None of the values below was calculated or measured; each is a machine-learned estimate of what the named method would yield. Some random noise has been added.

[ML-predicted r²SCAN] The dopant segregation energy (positive if the dopant prefers the semiconductor interior to every interface site) for Bi substituting for Ge at the interface of Ge(100) with an overlayer of NiSi₂ (remark: an idealized interface) is about -1.2 eV.
The table lists the ML-predicted r²SCAN minimum segregation energy (interface minus semiconductor interior, at the most favourable site) for Mg at a site normally held by Ge at the plane of contact between Zr and Ge(100) (remark: an idealized interface) as about -2.4 eV.
At the ML-predicted r²SCAN level, the segregation energy (energy change on moving the dopant from inside the semiconductor to its most stable interface site) for one Bi atom in place of a host Si atom sitting between the ZrCr₂ film and the Si(100) surface (remark: an idealized interface) is about -2.43 eV.
The dopant segregation energy for the Te_Ge substitutional defect at the interface that Ge(100) forms with YPd₃ (remark: an idealized interface), according to ML-predicted r²SCAN, is about -1.9 eV.
As for Pt₂Si on Si(111) with substitutional N on the Si site at the interface (remark: an idealized interface), the segregation energy (negative when the best interface site is more stable than a site inside the semiconductor) with ML-predicted r²SCAN comes out at 0.5 eV.
For a system consisting of Si on a host lattice site at the interface between ZrGe and Ge(110) (remark: an idealized interface), the ML-predicted r²SCAN segregation energy (energy change on moving the dopant from inside the semiconductor to its most stable interface site) is 0.2 eV.
If ML-predicted r²SCAN is used for one S atom in an interstitial position at the boundary between Si(100) and a film of a-AlO₁.₂₉N₀.₁₄ (remark: an idealized interface; a learned potential made the glass), the resulting bulk-to-interface transfer energy (dopant energy at the best interface site minus that in the semiconductor) is -2.3 eV.
The ML-predicted r²SCAN number for the interface segregation energy of the Ni_i defect at the interface of Ge(100) with an overlayer of Ti₂Cu₃ (remark: an idealized interface) is -2.3 eV.
Using ML-predicted r²SCAN, we find that the segregation energy (best interface site versus semiconductor bulk, negative values favour pile-up) for In substituting for Si at the junction of Ta₂B and Si(111) (remark: an idealized interface) is -1.2 eV.
For the Pd interstitial at an interface site in the V₃Pd/Si(110) stack (remark: an idealized interface), the interfacial dopant segregation energy at the ML-predicted r²SCAN level of theory is -2.2 eV.
